Estimated by a model fitted to DFT

film of BaZrO₃(100) on cubic CsPbBr₃(100) | ML-r²SCAN+rVV10 | interface separation energy: 1 J/m²
film of PtSi(100) on Co₂MnGe(111) | ML-r²SCAN+rVV10 | interface separation energy: 4.3 J/m²
film of LaGaO₃(001) on Dy₂O₃(110) | ML-r²SCAN+rVV10 | interface separation energy: 1.8 J/m²
film of Ti₃AlN(100) on AuBr(001) | ML-r²SCAN+rVV10 (remark: this method failed a lab check: work of separation) | interface separation energy: 1.4 J/m²
film of CaP(10-10) on BaB₂Se₆(001) | ML-r²SCAN+rVV10 | interface separation energy: 0.8 J/m²
C2/m As2Te3(001) on P-3m1 Ge2As2Te5(0001) | ML-r²SCAN+rVV10 | interface separation energy: 0.3 J/m²
Im-3m Fe(110) on P63/mmc Zr2N2S(0001) | ML-r²SCAN+rVV10 (remark: this method failed a lab check: work of separation) | interface separation energy: 3 J/m²
film of AlO₂H(100) on TaBO₄(110) | ML-r²SCAN+rVV10 | interface separation energy: 1 J/m²
film of Na₂Se(110) on KI(100) | ML-r²SCAN+rVV10 | interface separation energy: 0.2 J/m²
film of Ru(0001) on RbLuO₂(0001) | ML-r²SCAN+rVV10 (remark: this method failed a lab check: work of separation) | interface separation energy: 0.5 J/m²
film of BaTe₃(100) on K₂Te(110) | ML-r²SCAN+rVV10 | interface separation energy: 0.5 J/m²
film of VP(10-10) on HoRh(110) | ML-r²SCAN+rVV10 | interface separation energy: 2.9 J/m²
film of K₂Se₃(110) on hexagonal BN(0001) | ML-r²SCAN+rVV10 | interface separation energy: 0.2 J/m²
P63/mcm Hf5Ge3(0001) on Pnma GeSe(100) | ML-r²SCAN+rVV10 (remark: this method failed a lab check: work of separation) | interface separation energy: 2.3 J/m²
film of Ti₂InN(0001) on MgB₂(10-11) | ML-r²SCAN+rVV10 | interface separation energy: 4.1 J/m²
film of Nb(100) on Zr₂Ni(101) | ML-r²SCAN+rVV10 | interface separation energy: 3.9 J/m²
film of hexagonal CdSe(11-20) on Cd₂GeAs₄(001) | ML-r²SCAN+rVV10 | interface separation energy: 0.4 J/m²
Pm-3m LaCd(111) on Fm-3m ScSe(100) | ML-r²SCAN+rVV10 | interface separation energy: 1.1 J/m²
film of KYS₂(10-14) on KNbO₃(010) | ML-r²SCAN+rVV10 | interface separation energy: 0.8 J/m²
film of Cu₃Sn(100) on Cr₃C₂(001) | ML-r²SCAN+rVV10 | interface separation energy: 3.1 J/m²
film of MoP(0001) on ScSb(100) | ML-r²SCAN+rVV10 | interface separation energy: 3.3 J/m²
Pm-3n Cr3Si(111) on Pm-3m VIr3(111) | ML-r²SCAN+rVV10 | interface separation energy: 5.2 J/m²
Na(110) on SiO2(100) (rutile structure) | ML-r²SCAN+rVV10 (remark: this method failed a lab check: a work of adhesion's change between two substrates) | work of interfacial separation per unit area: 0.7 J/m²
film of body-centered cubic W(110) on TiN(100) | ML-r²SCAN+rVV10 | interface separation energy: 2.6 J/m²
film of SrPd₂(111) on Pd(100) | ML-r²SCAN+rVV10 | interface separation energy: 2.6 J/m²
film of In(001) on LaPt₂(100) | ML-r²SCAN+rVV10 | interface separation energy: 2.3 J/m²
film of ZrTe₃(10-1) on Sb₂S₃(100) | ML-r²SCAN+rVV10 (remark: this method failed a lab check: work of separation) | interface separation energy: 0.4 J/m²
film of MnPt(110) on hexagonal MoS₂(0001) | ML-r²SCAN+rVV10 (remark: this method failed a lab check: work of separation) | interface separation energy: 1.1 J/m²
film of Ta₅B₆(010) on Bi₂MgO₆(100) | ML-r²SCAN+rVV10 (remark: this method failed a lab check: work of separation) | interface separation energy: 4.5 J/m²
film of RbNdSe₂(0001) on YTaO₄(010) | ML-r²SCAN+rVV10 | interface separation energy: 0.3 J/m²
film of Nb(111) on MgO(100) | ML-r²SCAN+rVV10 (remark: this method failed a lab check: work of separation) | interface separation energy: 1 J/m²
film of Dy(10-11) on LiRhO₂(0001) | ML-r²SCAN+rVV10 (remark: this method failed a lab check: work of separation) | interface separation energy: 2.6 J/m²